Estimated by a model fitted to DFT

When AlInP2(112) [P-4m2] [zincblende (110)] on a HfGeTe4(010) [Cmc2_1] substrate is calculated with estimated r2SCAN+rVV10, the work of separation is 0.37 J m-2.

We ran estimated r2SCAN+rVV10 on Sn(110) [I4_1/amd] on a ZrSe3(001) [P2_1/m] substrate (remark: this method failed a lab check: work of separation) and found that its work of separation is 0.49 J m-2.

We ran estimated r2SCAN+rVV10 on VNi3(112) [I4/mmm] on a Na2O(111) [Fm-3m] substrate (remark: this method failed a lab check: work of separation) and found that its work of separation is 0.7 J m-2.

When Ti3Al(10-10) [P6_3/mmc] on a CaCl2(100) [Pnnm] substrate is calculated with estimated r2SCAN+rVV10 (remark: this method failed a lab check: work of separation), the work of separation is 0.86 J m-2.

When Sr(001) on Ti-ended Ti2SC(0001) (211 MAX structure) is calculated with estimated r2SCAN+rVV10 (remark: this method has passed no lab check, and failed one on pairs that react), the work of separation is 1.57 J m-2.

When YbSi2(11-20) [P6/mmm] on a ZrSiS(001) [P4/nmm] substrate is calculated with estimated r2SCAN+rVV10, the work of separation is 0.8 J m-2.

When Rb2TeCl6(111) [Fm-3m] on a BaSnF6(11-20) [R-3] substrate is calculated with estimated r2SCAN+rVV10, the work of separation is 0.33 J m-2.

When WO3(001) [P4/nmm] on a ZnS(100) [F-43m] substrate is calculated with estimated r2SCAN+rVV10, the work of separation is 1.1 J m-2.